# Machine-learning estimates for real and hypothetical materials

formula	space group	system	theory	remark	result
CaTi2O5	Pmmn	Li-on-Ca substitution (Li(Ca))	an ML model of the study of a defect (r2SCAN, against HSE06's band edges)	further charges may be stable	defect formation energy E_f (EF at midgap, most favorable chemical potentials) 1.0 eV
Ge2SiS6	R-3m	F-on-S substitution (F(S)), in the growth limit that most favours this defect	ML-r2SCAN with HSE06 band edges	further charges may be stable	defect formation energy with EF halfway between the VBM and CBM 0.3 eV
CdIn4As4S	R3m	Na at an interstitial site (Na(i))	an ML model of the study of a defect (r2SCAN+rVV10, against HSE06's band edges)	further charges may be stable	defect formation energy E_f (EF at midgap, most favorable chemical potentials) 0.3 eV
Mg2ZnSeTe2	Cmc21	F-on-Te substitution (F(Te)), in the growth limit that most favours this defect	ML-r2SCAN with HSE06 band edges	further charges may be stable	defect formation energy with EF halfway between the VBM and CBM 1.6 eV